- MgNi$_3$ in R-3m: ML-r²SCAN longitudinal sound velocity 6.02 km/s
- LaLiRh$_3$B in P6/mmm: ML-r²SCAN longitudinal sound velocity 4.98 km/s